* GaSc3Y4O5 in R-3: ML-r²SCAN E_form -2.5 eV atom⁻¹